Calculated results with some random noise added

{"formula": "HfZrO4", "sg": "Pc", "case": "La on Zr's site next to Y on Hf's site, an ordered alloy", "xc": "approximate hybrid DFT (HSE06)", "remark": "the host may rearrange around La_Zr–Y_Hf(+1)", "(+/0) level relative to the valence band maximum [eV]": 1.02}
{"formula": "monoclinic ZrO₂", "sg": "P2₁/c, no. 14", "case": "F interstitial defect adjacent to substitutional Cl on the O site (Fᵢ–Cl_O)", "xc": "approximate hybrid DFT (HSE06)", "(2+/0) level relative to the valence band maximum [eV]": 1.53}